ML estimates for materials that may not exist

Q: What does ML-r²SCAN give for Zr$_6$Pt$_3$N$_2$O$_{15}$ (P2$_1$, monoclinic)?
A: The band gap pressure coefficient is 9 meV/GPa.

Task: estimate the ML-r2SCAN+U+rVV10 result for (NH4)2TiAl5 (Pnma).
Answer: band gap pressure coefficient -10 meV/GPa

Task: estimate the ML-r2SCAN+U+rVV10 result for Rb$_3$Fe$_3$Br$_8$Cl$_4$ (Ibam, orthorhombic).
Answer: band gap pressure coefficient -84 meV/GPa

Task: estimate the ML-r²SCAN result for the strontium beryllium fluoride Sr$_2$BeF$_6$ (P$\bar{3}$m1, trigonal).
Answer: band gap pressure coefficient 83 meV/GPa

Task: estimate the ML-r²SCAN result for the yttrium tungsten nitride YWN$_3$ (Pbcm, orthorhombic).
Answer: band gap pressure coefficient -6 meV/GPa

Task: estimate the ML-r²SCAN result for the calcium zinc phosphide Ca$_2$Zn$_2$P$_3$ (C2/m, monoclinic).
Answer: band gap pressure coefficient -7 meV/GPa

Q: What does ML-r2SCAN+rVV10 give for potassium hexabromotellurate (K$_2$TeBr$_6$) (P2$_1$/c, monoclinic)?
A: The band gap pressure coefficient is -112 meV/GPa.

Q: What does ML-r2SCAN+rVV10 give for AgHC$_2$Br$_2$ (C2, monoclinic)?
A: The band gap pressure coefficient is -79 meV/GPa.

Q: What does ML-r²SCAN give for KSrCaYTe$_4$ (R3m, rhombohedral)?
A: The band gap pressure coefficient is -74 meV/GPa.

Task: estimate the ML-r2SCAN+rVV10 result for the copper protactinium telluride Cu$_3$PaTe$_4$ (P$\bar{4}$3m, cubic).
Answer: band gap pressure coefficient -21 meV/GPa

Q: What does ML-r2SCAN+U give for the calcium yttrium aluminum oxide CaYAl$_3$O$_7$ (Cmm2, orthorhombic)?
A: The band gap pressure coefficient is 27 meV/GPa.

Q: What does ML-r2SCAN+U give for the chromium titanium vanadium oxide CrTiVO$_6$ (P4$_2$nm, tetragonal)?
A: The band gap pressure coefficient is -14 meV/GPa.

Q: What does ML-r2SCAN+rVV10 give for the rubidium lithium titanium sulfide RbLiTiS$_3$ (C2/c, monoclinic)?
A: The band gap pressure coefficient is -47 meV/GPa.

Q: What does ML-r2SCAN+rVV10 give for B$_8$H$_{12}$N$_2$NiO$_4$S$_2$ (P2$_1$, monoclinic)?
A: The band gap pressure coefficient is -23 meV/GPa.

Task: estimate the ML-r2SCAN+rVV10 result for Ca$_2$CuO$_2$Br$_2$ (I4/mmm, tetragonal).
Answer: band gap pressure coefficient -7 meV/GPa

Task: estimate the ML-r2SCAN+rVV10 result for magnesium tungstate (MgWO$_4$) (C2/c, monoclinic).
Answer: band gap pressure coefficient -40 meV/GPa